ML estimates (not simulated directly)

ML-DFT-r2SCAN run on Ag(In) alloy at 500 K finished: free energy of segregation to grain boundaries = -0.13 eV
ML-DFT-r2SCAN run on amorphous In69Sn24Zr7 oxide (remark: a learned potential made the glass) finished: static dielectric constant = 16.5
ML-HSE06 + SOC run on In₀.₁₂₅Ga₀.₈₇₅As₀.₁₂₅P₀.₈₇₅/AlGaAs (Al fraction 0.875) heterojunction on InP(001) (remark: this method failed a lab check) finished: hole barrier from the first layer into the second = 0.27 eV
ML-r2SCAN with HSE06's shift run on glassy GeSbTeSe (atomic ratio Ge:Sb:Te:Se = 20:16:58:6) (remark: a learned potential made the glass; this method failed a lab check) finished: predicted Tauc gap = 0.59 eV
ML-DFT-r2SCAN run on InW [P2₁3], (210) surface plane finished: work function = 4.32 eV
ML-DFT-HSE06 run on Ag₂Ca₃Sr₄O₁₂ [I4̄2m] finished: electronic permittivity = 4.23
ML-DFT-r2SCAN run on MnPt/a-Al₂O₃ (remark: a learned potential made the glass; this method failed a lab check) finished: effective work function = 4.84 eV
ML-DFT-r2SCAN run on Al₉Cu₂Y₃ [Immm], (103) surface plane finished: surface energy = 1.31 J/m2
ML-DFT-r2SCAN run on AuRbI₄O₁₂ [P1̄] finished: electron effective mass = 7.4 m_e
ML-DFT-HSE06 run on Ba₂BO₃Br [P3̄m1] finished: predicted band gap = 5.06 eV
ML-r2SCAN+rVV10 with HSE06 band edges run on hexagonal CuAlO₂ (101̄0)/cubic ZnSe (110) stack finished: valence offset (film less substrate) = -0.42 eV
an ML model of the study of adsorption in HSE06 (starting from r2SCAN's structures) run on ScAuCe [Pnma], (210) surface plane finished: adsorption energy of CO by HSE06 = -2.25 eV
ML-DFT-HSE06 run on SnSeO4 [C2] finished: predicted band gap = 4.05 eV
ML-r2SCAN+rVV10 run on Se₁₄H₁₄BrNO₂ [Cc] finished: hole mass = 5.9 m_e
ML-r2SCAN with HSE06 band edges run on NbRh3 on N-terminated diamond(001) (remark: this method failed a lab check) finished: electron barrier = 3.28 eV
ML-DFT-PBEsol run on Ga2SnC [P63/mmc], (0001) surface finished: work function = 4.43 eV